CsPO2F2 (space group Pnma) by ML-r²SCAN -> frequency of the highest phonon mode 1296 cm-1
Ba3RaCu6O10 (space group I-42d) by ML-r²SCAN -> frequency of the highest phonon mode 615 cm-1
monoclinic VCd2Cs3S6 (space group C2/c, No. 15) by ML-r2SCAN+rVV10 -> frequency of the highest phonon mode 457 cm-1
orthorhombic Mo4Rh5Sc2 (space group Pmc21, No. 26) by ML-r²SCAN -> frequency of the highest phonon mode 292 cm-1
orthorhombic Ga2Ca3N4 (space group Pnna, No. 52) by ML-r²SCAN -> frequency of the highest phonon mode 692 cm-1
trigonal Cr2Te2S (space group P3m1, No. 156) by ML-r²SCAN -> frequency of the highest phonon mode 322 cm-1
monoclinic Rh8S9O3 (space group P21/m, No. 11) by ML-r2SCAN+rVV10 -> frequency of the highest phonon mode 583 cm-1
Rb2WCl6 (space group Fm-3m) by ML-r2SCAN+U+rVV10 -> frequency of the highest phonon mode 340 cm-1
trigonal Pr3SbO7 (space group P321, No. 150) by ML-r²SCAN -> frequency of the highest phonon mode 724 cm-1
rhombohedral Co5H10Br6Cl4 (space group R-3, No. 148) by ML-r2SCAN+rVV10 -> frequency of the highest phonon mode 2903 cm-1
trigonal Pd2Zn2Lu3 (space group P3m1, No. 156) by ML-r²SCAN -> frequency of the highest phonon mode 180 cm-1
monoclinic La4As2Te3 (space group C2/c, No. 15) by ML-r²SCAN -> frequency of the highest phonon mode 199 cm-1
BaCu3LaS4 (space group Ama2) by ML-r²SCAN -> frequency of the highest phonon mode 331 cm-1
C17H14N4OS (space group P-1) by ML-r²SCAN -> frequency of the highest phonon mode 3261 cm-1
tetragonal HfGa2ZnN4 (space group I-42m, No. 121) by ML-r²SCAN -> frequency of the highest phonon mode 778 cm-1
monoclinic Ni4LiO8 (space group C2/m, No. 12) by ML-r2SCAN+U -> frequency of the highest phonon mode 708 cm-1